ML estimates (not simulated directly)

crystal; functional; remark; result
In0.3125Ga0.6875As0.375Sb0.625/In0.0625Al0.9375P on GaAs(001); ML-HSE06+SOC; this method failed a lab check; valence band offset (In0.3125Ga0.6875As0.375Sb0.625 relative to In0.0625Al0.9375P) 1.8 eV
ZnTe/CdSeTe (Te content 43.75%) heterostructure, coherently strained to (001)-oriented CdTe; ML-HSE06+SOC; this method failed a lab check; valence band offset (ZnTe relative to CdSe0.5625Te0.4375) 0.4 eV
In0.4375Al0.5625As0.25P0.75/InGaP (In content 25%) heterostructure, coherently strained to (110)-oriented GaAs; ML-HSE06+SOC; this method failed a lab check; valence band offset (In0.4375Al0.5625As0.25P0.75 relative to In0.25Ga0.75P) -0.2 eV
GaAsSb (Sb content 25%)/AlGaAs (Al content 50%) heterostructure, coherently strained to (001)-oriented GaAs; ML-HSE06+SOC; this method failed a lab check; valence band offset (GaAs0.75Sb0.25 relative to Al0.5Ga0.5As) 0.7 eV
ZnCdSe (Zn content 18.75%)/In0.3125Ga0.6875As0.25Sb0.75 heterostructure, coherently strained to (001)-oriented AlSb; ML-HSE06+SOC; this method failed a lab check; valence band offset (Zn0.1875Cd0.8125Se relative to In0.3125Ga0.6875As0.25Sb0.75) -1.3 eV
CdTe/Zn0.0625Cd0.9375Se0.125Te0.875 heterostructure, coherently strained to (001)-oriented Hg0.25Zn0.75Te; ML-HSE06+SOC; this method failed a lab check; valence band offset (CdTe relative to Zn0.0625Cd0.9375Se0.125Te0.875) 0.1 eV
AlGaAs (Al content 6.25%)/InAlAs (In content 50%) heterostructure, coherently strained to (110)-oriented Ge; ML-HSE06+SOC; this method failed a lab check; valence band offset (Al0.0625Ga0.9375As relative to In0.5Al0.5As) 0.0 eV
ZnS0.3125Se0.6875/Al0.3125Ga0.6875As0.6875Sb0.3125 on In0.9625Ga0.0375P(110); ML-HSE06+SOC; this method failed a lab check; valence band offset (ZnS0.3125Se0.6875 relative to Al0.3125Ga0.6875As0.6875Sb0.3125) -1.1 eV
Al0.125Ga0.875As0.8125P0.1875/InAlAs (In content 43.75%) heterostructure, coherently strained to (001)-oriented In0.8125Ga0.1875P; ML-HSE06+SOC; this method failed a lab check; valence band offset (Al0.125Ga0.875As0.8125P0.1875 relative to In0.4375Al0.5625As) 0.3 eV
AlAsSb (Sb content 68.75%)/GaAsP (P content 18.75%) heterostructure, coherently strained to (001)-oriented In0.3125Ga0.6875Sb; ML-HSE06+SOC; this method failed a lab check; valence band offset (AlAs0.3125Sb0.6875 relative to GaAs0.8125P0.1875) -0.3 eV
AlP/Ge heterostructure, coherently strained to (001)-oriented GaAs; ML-HSE06+SOC; this method failed a lab check; valence band offset (AlP relative to Ge) -1.5 eV
InGaP (In content 6.25%)/In0.625Al0.125Ga0.25As0.6875Sb0.3125 heterostructure, coherently strained to (001)-oriented In0.3125Al0.6875P; ML-HSE06+SOC; this method failed a lab check; valence band offset (In0.0625Ga0.9375P relative to In0.625Al0.125Ga0.25As0.6875Sb0.3125) -1.0 eV
InGaAs (In content 68.75%)/GaAs heterostructure, coherently strained to (001)-oriented In0.9375Al0.0625As; ML-HSE06+SOC; this method failed a lab check; valence band offset (In0.6875Ga0.3125As relative to GaAs) -0.2 eV
CdMgSe (Cd content 18.75%)/In0.125Ga0.875As0.125Sb0.875 heterostructure, coherently strained to (110)-oriented InAs0.9375Sb0.0625; ML-HSE06+SOC; this method failed a lab check; valence band offset (Cd0.1875Mg0.8125Se relative to In0.125Ga0.875As0.125Sb0.875) -2.1 eV
InGaP (In content 25%)/Zn0.375Cd0.25Mg0.375Se0.9375Te0.0625 heterostructure, coherently strained to (001)-oriented GaAs0.0625Sb0.9375; ML-HSE06+SOC; this method failed a lab check; valence band offset (In0.25Ga0.75P relative to Zn0.375Cd0.25Mg0.375Se0.9375Te0.0625) 0.8 eV
In0.5Al0.5As/InAs0.875Sb0.125 on AlAs0.125Sb0.875(001); ML-HSE06+SOC; this method failed a lab check; valence band offset (In0.5Al0.5As relative to InAs0.875Sb0.125) -0.3 eV
In0.3125Ga0.6875P/Zn0.875Cd0.125S0.625Te0.375 on InP(001); ML-HSE06+SOC; this method failed a lab check; valence band offset (In0.3125Ga0.6875P relative to Zn0.875Cd0.125S0.625Te0.375) 0.2 eV
AlGaN (Al content 81.25%)/In0.375Al0.1875Ga0.4375N heterostructure, coherently strained to (0001)-oriented ZnO; ML-HSE06+SOC; this method failed a lab check; valence band offset (Al0.8125Ga0.1875N relative to In0.375Al0.1875Ga0.4375N) -0.5 eV
GaSb/In0.8125Al0.1875As0.6875P0.3125 heterostructure, coherently strained to (001)-oriented AlSb; ML-HSE06+SOC; this method failed a lab check; valence band offset (GaSb relative to In0.8125Al0.1875As0.6875P0.3125) 0.6 eV
In0.625Al0.0625Ga0.3125As/In0.875Al0.125As0.5P0.5 heterostructure, coherently strained to (001)-oriented InP; ML-HSE06+SOC; this method failed a lab check; valence band offset (In0.625Al0.0625Ga0.3125As relative to In0.875Al0.125As0.5P0.5) 0.2 eV
GaAsP (P content 75%)/AlAsP (P content 12.5%) heterostructure, coherently strained to (110)-oriented GaAs; ML-HSE06+SOC; this method failed a lab check; valence band offset (GaAs0.25P0.75 relative to AlAs0.875P0.125) 0.4 eV
InAsSb (Sb content 12.5%)/AlAsSb (Sb content 50%) heterostructure, coherently strained to (110)-oriented InAs; ML-HSE06+SOC; this method failed a lab check; valence band offset (InAs0.875Sb0.125 relative to AlAs0.5Sb0.5) 0.2 eV
In0.125Ga0.875Sb/Sn on GaAs(110); ML-HSE06+SOC; this method failed a lab check; valence band offset (In0.125Ga0.875Sb relative to Sn) 0.4 eV
Al0.5625Ga0.4375P/Al0.1875Ga0.8125As on GaP0.6875Sb0.3125(001); ML-HSE06+SOC; this method failed a lab check; valence band offset (Al0.5625Ga0.4375P relative to Al0.1875Ga0.8125As) -0.5 eV